Machine-learning estimates for known or invented materials

At the ML-DFT-r2SCAN level, SrBaSi2P4 (space group I-4) shows a hole mass of 0.59 m_e.
At the ML-r2SCAN+D3 level, Ge–Sb–S glass (28 at.% Ge, 8 at.% Sb and 64 at.% S) (remark: a learned potential made the glass) shows an estimated gap without tail states of 2.28 eV.
At the ML-r2SCAN+rVV10 with HSE06 band edges level, a LaCuOSe (101) [P4/nmm]/HgF2 (111) [Fm-3m] heterostructure shows a valence offset (film less substrate) of 2.44 eV.
According to ML-DFT-r2SCAN, La2CoNi3As4 (space group P-4m2) has an estimated band gap of 0.00 eV.